Estimates from a network trained on simulations for possibly hypothetical materials (not first-principles results):

Cu3NiS6 [Cmmm]
functional: ML-HSE06
predicted E_g: 0.00 eV

Ni host with B solute at T = 700 K
functional: ML-r2SCAN
ΔG_seg (bulk → GB): -1.60 eV

interface between ZrSi2 and AlGaN2(10-10)
functional: ML-r2SCAN
interfacial energy σ: 0.87 J/m^2

GaInHgSe4 [I-4, No. 82]
functional: ML-r²SCAN+rVV10
effective mass of a hole (m*_h): 0.71 m0

VGa3O7 [R3m, No. 160]
functional: an ML model of an optimally tuned hybrid with spin-orbit coupling
predicted E_g: 5.95 eV

Ag5Ta4O12 [F-43m]
functional: ML-r2SCAN
predicted E_g: 0.00 eV

LaAsS4 (010) surface [Cmc2_1, No. 36], from the bulk band edges
functional: ML-r2SCAN
ionization potential: 6.13 eV

In0.25Al0.125Ga0.625N/In0.0625Al0.1875Ga0.75N on GaN(0001)
functional: ML-HSE06 with spin–orbit coupling
remark: this method failed a lab check
valence band lineup (In0.25Al0.125Ga0.625N measured from In0.0625Al0.1875Ga0.75N): 0.24 eV

In3Nb2MgDy3O15 [C2, No. 5], substitutional F on the O site, in the growth that favours it most
functional: ML-r²SCAN with HSE06 band edges
remark: further charges may be stable
defect formation enthalpy with the Fermi energy at midgap: -0.61 eV

Ru2MnNa2O5 [R3m, No. 160]
functional: ML-r²SCAN+U
bulk modulus B_0: 139 GPa

Ta16S31 [R3m, No. 160]
functional: ML-r2SCAN
bulk modulus B_0: 42.4 GPa

AgBiO2 (0001) surface [R3m, No. 160]
functional: ML-r2SCAN
ionization potential: 4.57 eV